| Compound | Symmetry | Theory | Refractive index at long wavelengths |
|---|---|---|---|
| Fe2OsWO8 | Cmc2_1 | ML-r2SCAN+U shifted to the HSE06 gap | 2.7 |
| LaScCr2O6 | R3 | ML-r2SCAN+U shifted to the HSE06 gap | 2.1 |
| Tl2Pb(AsO4)2 | R-3m | ML-r2SCAN+rVV10 shifted to the HSE06 gap | 2.0 |
| CaSO3 | Ama2 | ML-r2SCAN shifted to the HSE06 gap | 1.7 |
| C8H24PInSi2 | P3m1 | ML-r2SCAN+rVV10 shifted to the HSE06 gap | 1.7 |
| AlO(NO3) | Pca21 | ML-r2SCAN+rVV10 shifted to the HSE06 gap | 1.59 |
| PbCoHgF6 | P-31c | ML-r2SCAN shifted to the HSE06 gap | 1.7 |
| Na2OsBrCl5 | I4mm | ML-r2SCAN+rVV10 shifted to the HSE06 gap | 2.0 |
| Cs2ZnZrS4 | Fddd | ML-r2SCAN+rVV10 shifted to the HSE06 gap | 2.0 |
| RbSO2F | P21/m | ML-r2SCAN shifted to the HSE06 gap | 1.55 |
| KYBaO3 | C2/c | ML-r2SCAN shifted to the HSE06 gap | 1.8 |
| YBiCu2S2Se2 | P4mm | ML-r2SCAN shifted to the HSE06 gap | 3.1 |
| NaCd2LaCl8 | P2/m | ML-r2SCAN+rVV10 shifted to the HSE06 gap | 1.8 |
| K3Cu5O4 | P2_1/c | ML-r2SCAN shifted to the HSE06 gap | 2.0 |
| Rb4Be2H10RhAu | P2_1 | ML-r2SCAN shifted to the HSE06 gap | 1.9 |
| FrNaPtF6 | P6_3mc | ML-r2SCAN shifted to the HSE06 gap | 1.55 |
| Al2(SeO4)3 | R-3 | ML-r2SCAN shifted to the HSE06 gap | 1.7 |
| Tl4Ti3O8 | P-3m1 | ML-r2SCAN shifted to the HSE06 gap | 2.3 |
| Ge6Te4PbSe3 | Imm2 | ML-r2SCAN+rVV10 shifted to the HSE06 gap | 5.4 |
| AgBi5Se8 | F-43m | ML-r2SCAN shifted to the HSE06 gap with spin–orbit coupling | 3.7 |
| CoCdYO4 | Imma | ML-r2SCAN shifted to the HSE06 gap | 2.1 |
| P2PdPt | Pm-3m | ML-r2SCAN shifted to the HSE06 gap | 4.8 |
| Mo8P3H12C12BrO4 | P-1 | ML-r2SCAN+rVV10 shifted to the HSE06 gap | 2.6 |
| SnCl4 | C2/c | ML-r2SCAN+rVV10 shifted to the HSE06 gap | 1.8 |